Machine-learning estimates, not calculations

Formula  Functional  Remark  Result
TaIr$_3$(111)/RbF(100) junction  ML-estimated r2SCAN+rVV10  this method failed a lab check: work of separation  ideal work of separation (W$_{sep}$) 0.55 J m-2
Al(001) on a polar orthorhombic hafnia-type HfO$_2$(110) substrate  ML-estimated r2SCAN+rVV10  this method failed a lab check: a work of adhesion's change between two substrates  separation work 1.58 J m-2
Nb$_3$S$_4$(10$\bar{1}$0)/Hf$_2$Si(001) junction  ML-estimated r2SCAN+rVV10  -  ideal work of separation (W$_{sep}$) 2.7 J m-2
MoP(10$\bar{1}$1)/K$_2$SiF$_6$(111) junction  ML-estimated r2SCAN+rVV10  this method failed a lab check: work of separation  ideal work of separation (W$_{sep}$) 0.34 J m-2
YScO$_3$(100)/Bi$_2$SiO$_5$(110) junction  ML-estimated r2SCAN+rVV10  -  ideal work of separation (W$_{sep}$) 1.29 J m-2
Tl(0001) on a BaO-terminated BaSnO$_3$(001) substrate  ML-estimated r2SCAN+rVV10  this method failed a lab check: a work of adhesion's change between two substrates  separation work 0.59 J m-2
Fm-3m HfO2(111) on Fm-3m LiI(111)  ML-estimated r2SCAN+rVV10  -  ideal work of separation (W$_{sep}$) 0.58 J m-2
Ir$_3$Si$_4$(100)/Ag(110) junction  ML-estimated r2SCAN+rVV10  -  ideal work of separation (W$_{sep}$) 2.05 J m-2
Nb$_3$B$_4$(101)/Mo$_3$B$_2$(100) junction  ML-estimated r2SCAN+rVV10  -  ideal work of separation (W$_{sep}$) 4.84 J m-2
RhSi(111)/PtAl(111) junction  ML-estimated r2SCAN+rVV10  -  ideal work of separation (W$_{sep}$) 4.35 J m-2
V(110)/V$_2$AlC(0001) junction  ML-estimated r2SCAN+rVV10  -  ideal work of separation (W$_{sep}$) 5.52 J m-2
TaRu(101)/Cr$_3$C(010) junction  ML-estimated r2SCAN+rVV10  -  ideal work of separation (W$_{sep}$) 5.48 J m-2